Crystal; Space group; System; Method; Remark; Result
ordered Cd₀.₂Zn₀.₈Se; I-4, No. 82; temperature: 300; ML-r2SCAN meta-GGA; -; average lattice thermal conductivity κ_L at 300 K without isotope scattering (Boltzmann transport equation, r2SCAN) 8.6 W m⁻¹ K⁻¹
C₄H₅N₃O₅; P-1, No. 2; -; ML-r2SCAN meta-GGA; -; average lattice thermal conductivity κ_L at 300 K without isotope scattering (Boltzmann transport equation, r2SCAN) 1.86 W m⁻¹ K⁻¹
crystalline Zr3NbC4 on amorphous HfSiO4; -; -; ML-r2SCAN meta-GGA; "a learned potential made the glass; this method failed a lab check"; effective work function 4.42 eV
BaCdMg₃RhSn₄; Pmm2, No. 25; -; ML-r2SCAN+rVV10; -; plasma energy ħω_p 3.86 eV